Task: estimate the ML-RPBE result for the (101) surface of Pd2Si (Pnma).
Answer: adsorption energy of H by RPBE -0.08 eV